# Predictions of a model fitted to DFT for materials that may not exist

According to ML-DFT-r2SCAN, crystalline W3MoN4 in contact with amorphous Al2O3 (remark: a learned potential made the glass) has a work of separation W_sep without relaxation of 1.26 J/m^2.
According to ML-DFT-r2SCAN, TaTe2 on top of CdTe(001) has an interface energy per unit area of 0.66 J/m^2.